Learned estimates of DFT results:

1. Ca<sub>7</sub>Sn<sub>3</sub>Bi<sub>4</sub>S<sub>19</sub> (P-1, No. 2): ML-r²SCAN+rVV10 shear modulus 26.1 GPa